Surrogate-model predictions

Crystal	Functional	Remark	Work of separation [J/m²]
Fm-3m PrH2 (111)/Fm-3m LaH2 (111) stack	estimated r²SCAN+rVV10	-	1.67
F-43m AlP (110)/C2/m ZnV2O6 (001) stack	estimated r²SCAN+rVV10	-	1.01
Fm-3m Li2S (110)/Pnma MoO3 (100) stack	estimated r²SCAN+rVV10	-	0.59
Pnnm Ti2Se (100)/Fm-3m Co (100) stack	estimated r²SCAN+rVV10	-	4.14
Pnma Ir2Si (001)/I-42d ZnCN2 (110) stack	estimated r²SCAN+rVV10	this method failed a lab check: work of separation	0.96
Imm2 Cu2SnTe3 (010)/Fm-3m ThGe (100) stack	estimated r²SCAN+rVV10	-	1.09
Pm-3m SrZrO3 (100)/I-4 Cu2ZnSnSe4 (100) stack	estimated r²SCAN+rVV10	-	0.46
P-3c1 Mg4Ta2O9 (0001)/C2/m In2Ge2O7 (010) stack	estimated r²SCAN+rVV10	-	2.09
Fd-3m LaRh2 (110)/F-43m ZnSe (110) stack	estimated r²SCAN+rVV10	this method failed a lab check: work of separation	1.71
Im-3m Na (110)/Ama2 Sr2SnS4 (100) stack	estimated r²SCAN+rVV10	this method failed a lab check: work of separation	0.92
Pnma IrGe (011)/Pm-3m CoAl (100) stack	estimated r²SCAN+rVV10	-	4.21
Im-3m Fe (110)/I4/mmm TiGa3 (101) stack	estimated r²SCAN+rVV10	-	3.84